Estimated by a model fitted to DFT

zinc-blende GaAs, Be–P defect pair (Be_i–P_As) by estimated HSE (remark: shallow levels aren't counted) → transition level ε(+2/0) measured from the VBM 0.91 eV
β-Ga2O3 in C2/m, B on Ga's site next to interstitial O by ML-HSE (remark: shallow levels aren't counted) → transition level ε(+1/0) measured from the VBM 1.6 eV
zinc-blende InP in F-43m, Be on In's site next to Ga on P's site by ML-HSE (remark: shallow levels aren't counted) → transition level ε(+3/+1) measured from the VBM 0.41 eV
hafnon (HfSiO4), Sc–B defect pair (Sc_Si–B_Hf) by ML-predicted HSE (remark: shallow levels aren't counted) → transition level ε(−1/−2) measured from the VBM 1.83 eV
baddeleyite-type HfO2, Be–Sn defect pair (Be_i–Sn_Hf) by ML-estimated HSE (remark: shallow levels aren't counted) → transition level ε(0/−2) measured from the VBM 4.89 eV
wurtzite AlN, Zn–Ba defect pair (Zn_Al–Ba_Al) by ML-HSE (remark: shallow levels aren't counted) → transition level ε(+2/+1) measured from the VBM 0.03 eV
cubic Y2O3 in Ia-3, Hf on Y's site next to Zn on Y's site by estimated HSE (remark: shallow levels aren't counted) → transition level ε(−2/−3) measured from the VBM 5.56 eV
Si-I, Cu–C defect pair (Cu_i–C_i) by ML-HSE (remark: shallow levels aren't counted) → transition level ε(+1/0) measured from the VBM 0.45 eV